Mn3ZnCd2GaTe9 [P3m1] was studied in ML-r2SCAN+rVV10, where its vibrational free energy F_vib at T = 50 K equals 19 meV per atom.
Within ML-DFT-r2SCAN, ErSc3Mo6O24 [P21] is found to have a vibrational free energy F_vib at T = 50 K of 72 meV per atom.
CGeO3 [C2/c] was studied in ML-r2SCAN+U, where its vibrational free energy F_vib at T = 50 K equals 101 meV per atom.
Mg4CdIn2Cu2SiSe5 [C2/c] was studied in ML-DFT-r2SCAN, where its vibrational free energy F_vib at T = 50 K equals 28 meV per atom.
Within ML-DFT-r2SCAN, Ni2Be3B [P6/mmm] is found to have a vibrational free energy F_vib at T = 50 K of 79 meV per atom.
Within ML-DFT-r2SCAN, ZnSiAs2 [I-42d] is found to have a vibrational free energy F_vib at T = 50 K of 39 meV per atom.
Within ML-r2SCAN+U, YMn(CO3)2 [R-3] is found to have a vibrational free energy F_vib at T = 50 K of 100 meV per atom.
Within ML-r2SCAN+U+rVV10, Mg12Ni3O16 [P-3c1] is found to have a vibrational free energy F_vib at T = 50 K of 73 meV per atom.